# Properties predicted by machine learning

We ran ML-r²SCAN on amorphous Al51Si31Ta18 oxynitride with 21% N (remark: a learned potential made the glass) and found that its formation energy is -2.6 eV/atom.